formula & space group & system & functional & remark & defect formation energy ΔH$_{D}$,q (q = -1, E$_{F}$ = E$_{V}$) [eV] \\
\hline
Al4Ag4SeS6O & Iba2 & Mg on Al's site, in the growth that favours it most & ML-r2SCAN with HSE06 band edges & further charges may be stable & 1.82 \\
monoclinic ordered BeGeAs$_{1.5}$P$_{0.5}$ & C2, #5 & O on the As site (O$_{As}$), in the growth limit that most favours this defect & ML-r2SCAN with HSE06 band edges & further charges may be stable & 4.45 \\